Surrogate-model predictions

We ran ML-estimated r²SCAN+rVV10 on P-31m Ta2N(11-2-1) on Pnma LaGaO3(110) (remark: this method failed a lab check: work of separation) and found that its work of separation is 2.17 J/m². When Fm-3m SrO(100) on P63/mmc LiO(0001) is calculated with ML-estimated r²SCAN+rVV10, the work of separation is 1.15 J/m². When L12 ScRh$_3$ (110) on a cubic AlP (110) substrate is calculated with ML-estimated r²SCAN+rVV10 (remark: this method failed a lab check: work of separation), the work of separation is 3.44 J/m². We ran ML-estimated r²SCAN+rVV10 on cubic PtSn$_2$ (111) on a hexagonal Tm (0001) substrate and found that its work of separation is 2.75 J/m². When monoclinic SrSiO$_3$ (11$\bar{1}$) on an orthorhombic K$_2$PtS$_2$ (001) substrate is calculated with ML-estimated r²SCAN+rVV10, the work of separation is 0.32 J/m². We ran ML-estimated r²SCAN+rVV10 on cubic ScSb (100) on a tetragonal PbTiO$_3$ (210) substrate (remark: this method failed a lab check: work of separation) and found that its work of separation is 1.56 J/m². We ran ML-estimated r²SCAN+rVV10 on tetragonal PdS (001) on a rock-salt NaI (100) substrate and found that its work of separation is 0.41 J/m². We ran ML-estimated r²SCAN+rVV10 on a Ce (001)/cubic perovskite-structured SrMoO$_3$ (110) stack (remark: this method has passed no lab check, and failed one on pairs that react) and found that its work of separation is 2.89 J/m². We ran ML-estimated r²SCAN+rVV10 on orthorhombic ScGe (111) on a trigonal Ni$_2$In$_3$ (10$\bar{1}$0) substrate and found that its work of separation is 2.2 J/m². We ran ML-estimated r²SCAN+rVV10 on trigonal MgAl$_2$C$_2$ (0001) on an antifluorite Li$_2$O (111) substrate and found that its work of separation is 1.82 J/m². When 4H SiC(0001)A on R-3m RbLaO2(0001) is calculated with ML-estimated r²SCAN+rVV10, the work of separation is 0.39 J/m². When tetragonal TiAl (110) on a cubic GaSb (100) substrate is calculated with ML-estimated r²SCAN+rVV10 (remark: this method failed a lab check: work of separation), the work of separation is 1.85 J/m². When Sn(100) on YOF(0001) (rhombohedral oxyfluoride structure) is calculated with ML-estimated r²SCAN+rVV10 (remark: this method failed a lab check: a work of adhesion's change between two substrates), the work of separation is 0.32 J/m². When hexagonal YCu$_5$ (10$\bar{1}$0) on a GaSe (0001) [P6$_3$/mmc] substrate is calculated with ML-estimated r²SCAN+rVV10 (remark: this method failed a lab check: work of separation), the work of separation is 0.78 J/m². We ran ML-estimated r²SCAN+rVV10 on cubic BP (111)B on a cubic CsHgF$_3$ (100) substrate and found that its work of separation is 1.94 J/m². We ran ML-estimated r²SCAN+rVV10 on an Al$_3$Sc (111)/rock salt-structured CaO (001) stack (remark: this method failed a lab check: a work of adhesion's change between two substrates) and found that its work of separation is 0.75 J/m². When Fm-3m PbSe(100) on I4/mmm Ba2SnO4(001) is calculated with ML-estimated r²SCAN+rVV10, the work of separation is 0.89 J/m². When Pm-3n V3Si(111) on I4/mmm Ca4Sb2O(001) is calculated with ML-estimated r²SCAN+rVV10 (remark: this method failed a lab check: work of separation), the work of separation is 1.45 J/m². We ran ML-estimated r²SCAN+rVV10 on defect chalcopyrite ZnIn$_2$Se$_4$ (100) on a tetragonal BaHfN$_2$ (001) substrate and found that its work of separation is 0.51 J/m². We ran ML-estimated r²SCAN+rVV10 on α-ZnAl2S4 (110) on a cubic Cs2PtCl6 (110) substrate and found that its work of separation is 0.29 J/m². When tetragonal CdZnTe$_2$ (001) [zincblende (100)] on an orthorhombic Zn$_2$SnO$_4$ (001) [spinel (100)] substrate is calculated with ML-estimated r²SCAN+rVV10, the work of separation is 1.2 J/m². We ran ML-estimated r²SCAN+rVV10 on Cmcm TiSi2(010) on Fm-3m KI(100) (remark: this method failed a lab check: work of separation) and found that its work of separation is 0.52 J/m². We ran ML-estimated r²SCAN+rVV10 on tetragonal CuAu (110) on a tetragonal YB$_4$ (110) substrate and found that its work of separation is 3.17 J/m². We ran ML-estimated r²SCAN+rVV10 on a Ga (010)/fluorite-structured CoSi$_2$ (111) stack (remark: this method has passed no lab check, and failed one on pairs that react) and found that its work of separation is 2.57 J/m².